Estimates, from a fitted model

# ML-estimated band gap [eV]; ML-estimated bulk modulus K [GPa]; ML-estimated melting point [K]; ML-estimated enthalpy of formation from the elements [eV/atom]; ML-estimated low-frequency dielectric constant
Sn0.94B0.06O2 | 3.90 212 1991 -2.0 13.0
Ag2GaH7Zn | 3.15 29.4 466 0.11 10.5
KCaCl3 (potassium calcium chloride) (No. 221) | 7.79 24.7 1000 -2.6 7.3
Ba2O6ScV | 2.54 141 2189 -3.3 29.5
Bi0.97Y0.03FeO3 | 2.27 110 1341 -1.5 44.6
Na2Si2Hg3Se8 | 2.27 27.3 868 -0.60 13.8
CsZrCu0.92Ag0.08S3 | 1.41 41.6 1350 -1.5 43.5
Ba2Mn0.4Co0.6SO6 | 3.15 78 1483 -2.5 12.1